{"compound": "junction between GaAsSb (Sb content 62.5%) and InGaAs (In content 37.5%), (001) orientation, at the in-plane lattice constant of ZnS", "method": "ML-HSE06 + spin-orbit coupling", "remark": "this method failed a lab check", "conduction-band edge of In0.375Ga0.625As above that of GaAs0.375Sb0.625 [eV]": -0.19}
{"compound": "In0.25Al0.75As0.1875P0.8125/In0.5Ga0.5P on GaAs(110)", "method": "ML-HSE06 + spin-orbit coupling", "remark": "this method failed a lab check", "conduction-band edge of In0.5Ga0.5P above that of In0.25Al0.75As0.1875P0.8125 [eV]": 0.11}
{"compound": "AlSb/In0.4375Al0.5625As0.1875Sb0.8125 on Al0.9375Ga0.0625P(110)", "method": "ML-HSE06 + spin-orbit coupling", "remark": "this method failed a lab check", "conduction-band edge of In0.4375Al0.5625As0.1875Sb0.8125 above that of AlSb [eV]": 0.10}
{"compound": "junction between Zn0.375Cd0.625S0.1875Se0.8125 and In0.8125Al0.0625Ga0.125As0.5P0.5, (001) orientation, at the in-plane lattice constant of InP", "method": "ML-HSE06 + spin-orbit coupling", "remark": "this method failed a lab check", "conduction-band edge of In0.8125Al0.0625Ga0.125As0.5P0.5 above that of Zn0.375Cd0.625S0.1875Se0.8125 [eV]": -0.02}
{"compound": "AlAs0.6875Sb0.3125/CdS0.375Se0.375Te0.25 on InP(001)", "method": "ML-HSE06 + spin-orbit coupling", "remark": "this method failed a lab check", "conduction-band edge of CdS0.375Se0.375Te0.25 above that of AlAs0.6875Sb0.3125 [eV]": -0.86}
{"compound": "junction between GaAsSb (Sb content 93.75%) and AlSb, (110) orientation, at the in-plane lattice constant of AlAs", "method": "ML-HSE06 + spin-orbit coupling", "remark": "this method failed a lab check", "conduction-band edge of AlSb above that of GaAs0.0625Sb0.9375 [eV]": -0.16}
{"compound": "junction between Cd0.6875Mg0.3125S0.75Se0.25 and In0.875Al0.125As0.6875P0.3125, (001) orientation, at the in-plane lattice constant of In0.4375Ga0.5625As", "method": "ML-HSE06 + spin-orbit coupling", "remark": "this method failed a lab check", "conduction-band edge of In0.875Al0.125As0.6875P0.3125 above that of Cd0.6875Mg0.3125S0.75Se0.25 [eV]": -0.15}
{"compound": "junction between InAlP (In content 31.25%) and In0.625Al0.375As0.125P0.875, (001) orientation, at the in-plane lattice constant of In0.5Al0.5P", "method": "ML-HSE06 + spin-orbit coupling", "remark": "this method failed a lab check", "conduction-band edge of In0.625Al0.375As0.125P0.875 above that of In0.3125Al0.6875P [eV]": 0.28}
{"compound": "Zn0.4375Cd0.5625Se/ZnSe on InP(001)", "method": "ML-HSE06 + spin-orbit coupling", "remark": "this method failed a lab check", "conduction-band edge of ZnSe above that of Zn0.4375Cd0.5625Se [eV]": 0.44}
{"compound": "junction between Hg0.25Zn0.5625Cd0.1875S0.5625Se0.25Te0.1875 and Al0.125Ga0.875As0.875P0.125, (001) orientation, at the in-plane lattice constant of GaAs0.8125P0.1875", "method": "ML-HSE06 + spin-orbit coupling", "remark": "this method failed a lab check", "conduction-band edge of Al0.125Ga0.875As0.875P0.125 above that of Hg0.25Zn0.5625Cd0.1875S0.5625Se0.25Te0.1875 [eV]": 0.67}
{"compound": "In0.4375Ga0.5625As/Al0.25Ga0.75P0.6875Sb0.3125 on GaAs(001)", "method": "ML-HSE06 + spin-orbit coupling", "remark": "this method failed a lab check", "conduction-band edge of Al0.25Ga0.75P0.6875Sb0.3125 above that of In0.4375Ga0.5625As [eV]": 0.62}
{"compound": "junction between ZnSe and ZnMgSe (Zn content 50%), (001) orientation, at the in-plane lattice constant of GaAs", "method": "ML-HSE06 + spin-orbit coupling", "remark": "this method failed a lab check", "conduction-band edge of Zn0.5Mg0.5Se above that of ZnSe [eV]": 0.15}
{"compound": "junction between GeSn (Sn content 9.375%) and Hg0.125Zn0.5Cd0.375S, (001) orientation, at the in-plane lattice constant of GaAs", "method": "ML-HSE06 + spin-orbit coupling", "remark": "this method failed a lab check", "conduction-band edge of Hg0.125Zn0.5Cd0.375S above that of Ge0.90625Sn0.09375 [eV]": -0.23}
{"compound": "junction between GaAsP (P content 18.75%) and In0.125Ga0.875P0.875Sb0.125, (001) orientation, at the in-plane lattice constant of In0.5Al0.5As", "method": "ML-HSE06 + spin-orbit coupling", "remark": "this method failed a lab check", "conduction-band edge of In0.125Ga0.875P0.875Sb0.125 above that of GaAs0.8125P0.1875 [eV]": 0.19}
{"compound": "In0.5Al0.25Ga0.25As/In0.25Al0.6875Ga0.0625As on In0.625Al0.375As(001)", "method": "ML-HSE06 + spin-orbit coupling", "remark": "this method failed a lab check", "conduction-band edge of In0.25Al0.6875Ga0.0625As above that of In0.5Al0.25Ga0.25As [eV]": 0.54}
{"compound": "junction between GaSb and GaSb, (001) orientation, at the in-plane lattice constant of GaSb", "method": "ML-HSE06 + spin-orbit coupling", "remark": "this method failed a lab check", "conduction-band edge of the second layer above that of the first layer [eV]": 0.00}